orthorhombic PtSi(100) deposited on trigonal TiS2(0001) was studied in ML-r2SCAN+rVV10 (remark: this method failed a lab check), where its work of separation equals 1.09 J m-2.
bilayer Pd2SbTe2 was studied in ML-r2SCAN+rVV10 (remark: this method failed a lab check), where its work of separation equals 0.591 J m-2.